In place of calculations or measurements, all entries below give a machine-learned model's estimate of what the named method would yield. Some random noise has been added.

For As on S's site next to Cu on Mo's site in 2H-MoS2 (P63/mmc), the ML-estimated hybrid DFT (HSE06) binding energy Eb (energy released on pairing) for neutral pair from neutral constituents is 0.4 eV.
Evaluating the interstitial binding energy (relative to the existing neutral cluster and a distant neutral interstitial, positive if bound) for the vacancy-dopant cluster P3V in diamond cubic Si (Fd-3m) after capturing the Na interstitial with ML-estimated hybrid DFT (HSE06) gives 2.87 eV.
Note that the ML-estimated hybrid DFT (HSE06) binding energy (neutral defects, isolated defects minus complex) for interstitial Zn next to interstitial Zr in wurtzite GaN (P63mc) is 0.72 eV.
If ML-estimated hybrid DFT (HSE06) is used for the Au$_\text{i}$–Mo$_\text{Al}$ pair in theta-aluminum oxide, the resulting association energy (energy cost of separating the pair) for neutral defects is 0.5 eV.
With exchange and correlation described by ML-estimated DFT (r2SCAN), the relaxed work of separation for Ru(0001) on SnO2(110) with Cl at an areal density of 9.3 nm^-2 trapped beneath the film (remark: not checked against measurements) is about 0.0 J/m².
ML-estimated DFT (r2SCAN) predicts the best-site segregation energy (interface minus semiconductor interior) for interstitial S at the interface of Ge(110) with an overlayer of TaC (rock salt) (remark: an idealized interface) to be -2.56 eV.
Modelling Au(001)/rutile-type GeO2(100) with 6.6 F atoms per square nanometre between film and substrate (remark: this method failed a lab check: a work of adhesion's change between two substrates) with ML-estimated r²SCAN+rVV10, one finds that the separation energy per unit area (after relaxation, impurity kept on the side that minimizes the energy) is 1.7 J/m².
We report the ML-estimated hybrid DFT (HSE06) association energy (neutral defects, positive if bound) for a complex of a N substitutional on O and a P substitutional on O in ceria (CeO2) as 1.27 eV.
Note on Hf-terminated HfB2(0001) covered first with N at 0.80 monolayer coverage and then with Sn(100) (remark: not checked against measurements): work of separation with ML-estimated DFT (r2SCAN) is 0.86 J/m².
According to ML-estimated r²SCAN+rVV10, the work of separation (relaxed, with the impurity staying on whichever surface gives the lower energy) for a film of Ag(001) on MoB2(10-14) with Si at a dose of 1.3e15 cm^-2 at the interface (remark: this method has passed no lab check, and failed one on pairs that react) equals 2.0 J/m².
